Surrogate-model predictions

Compound, Functional, Remark, Work of separation W_sep [J m-2]
lanthanum oxysulfide (011̄1) [P3̄m1]/magnesium stannide (110) [Fm3̄m] interface, estimated r2SCAN+rVV10, -, 0.78
tungsten(110) [Pm3̄n]/palladium diarsenide (110) [Pa3̄] interface, estimated r2SCAN+rVV10, -, 3.8
ScPt₃(100) [Pm3̄m]/LaMg₃(100) [Fm3̄m] interface, estimated r2SCAN+rVV10, -, 3.45
Ti₅Si₄(001) [P4₁2₁2]/lanthanum bismuthide (100) [Fm3̄m] interface, estimated r2SCAN+rVV10, -, 1.7
niobium carbide (100) [Fm3̄m]/cobalt monoboride (110) [Pnma] interface, estimated r2SCAN+rVV10, -, 2.94
Cmcm TaB(001) on R-3m KSmS2(10-14), estimated r2SCAN+rVV10, this method failed a lab check: work of separation, 1.46
Al₃Sc(111)/TiO2-terminated barium titanate (001), estimated r2SCAN+rVV10, this method failed a lab check: a work of adhesion's change between two substrates, 1.81
Pm-3m HfRu(110) on Fm-3m PtSn2(110), estimated r2SCAN+rVV10, -, 3.39
tungsten(110)/yttrium orthoaluminate (100), estimated r2SCAN+rVV10, this method failed a lab check: a work of adhesion's change between two substrates, 1.85
TaRu(101) [P4/mmm]/gallium antimonide (110) [F4̄3m] interface, estimated r2SCAN+rVV10, this method failed a lab check: work of separation, 2.29
La₁₀Si₈O₃(101̄0) [P6/mmm]/iridium oxide (100) [P4₂/mnm] interface, estimated r2SCAN+rVV10, -, 4.04
I41/amd MoB(001) on Pnma TiSi(001), estimated r2SCAN+rVV10, -, 3.25
Al₃Sc(111)/diamond-type carbon(111), estimated r2SCAN+rVV10, this method failed its lab check, 1.24
R-3m PtCoO2(0001) on Pnma SrCO3(100), estimated r2SCAN+rVV10, this method failed a lab check: work of separation, 1.66
titanium nitride (100) [Fm3̄m]/thorium(111) [Fm3̄m] interface, estimated r2SCAN+rVV10, -, 2.16
lutetium(101̄0) [P6₃/mmc]/zirconium oxysulfide (100) [P2₁3] interface, estimated r2SCAN+rVV10, this method failed a lab check: work of separation, 3.37
vanadium(110) [Im3̄m]/dinickel germanide (001) [Pnma] interface, estimated r2SCAN+rVV10, -, 4.92
Mo₂GaC(0001) [P6₃/mmc]/aluminum niobate (001) [C2/m] interface, estimated r2SCAN+rVV10, this method failed a lab check: work of separation, 1.98
LaCu₂(101̄1) [P6/mmm]/NdSF(001) [P4/nmm] interface, estimated r2SCAN+rVV10, this method failed a lab check: work of separation, 1.44
tantalum(110)/lithium phosphate (110), estimated r2SCAN+rVV10, this method failed a lab check: a work of adhesion's change between two substrates, 0.84
CuZn(110)/titanium carbide (110), estimated r2SCAN+rVV10, "this method has passed no lab check, and failed one on pairs that react", 3.31
R-3m MoB2(10-11) on C2/m BiSe2(100), estimated r2SCAN+rVV10, this method failed a lab check: work of separation, 2.67
Pm-3m TbHg(110) on Pca21 ZrO2(210), estimated r2SCAN+rVV10, this method failed a lab check: work of separation, 1.92
Mo₅Ge₃(100) [I4/mcm]/silica(001) [P4₁2₁2] interface, estimated r2SCAN+rVV10, this method failed a lab check: work of separation, 1.96